Predictions of a model fitted to DFT (not calculations).

ML-r2SCAN+rVV10 run on monolayer h-BN on a Pt₃Sn(111) electrode finished: unrelaxed work of separation = 0.42 J/m²
ML-r2SCAN+rVV10 run on monolayer ZrSe₃ on a NbN(100) electrode finished: unrelaxed work of separation = 2.18 J/m²
ML-r2SCAN+rVV10 run on monolayer ZrS3 on Pt(111) finished: unrelaxed work of separation = 1.41 J/m²
ML-r2SCAN+rVV10 run on monolayer PtS₂ on a HfN(100) electrode finished: unrelaxed work of separation = 2.63 J/m²
ML-r2SCAN+rVV10 run on monolayer Sb2Te3 on NbSe2 finished: unrelaxed work of separation = 0.31 J/m²
ML-r2SCAN+rVV10 run on monolayer PtS₂ on a Ru(101̄0) electrode finished: unrelaxed work of separation = 3.37 J/m²
ML-r2SCAN+rVV10 run on monolayer α-In₂Se₃ (octahedral In down) on a Rh(111) electrode finished: unrelaxed work of separation = 1.82 J/m²
ML-r2SCAN+rVV10 run on monolayer MoSSe (S side down) on a Sb(0001) electrode finished: unrelaxed work of separation = 0.26 J/m²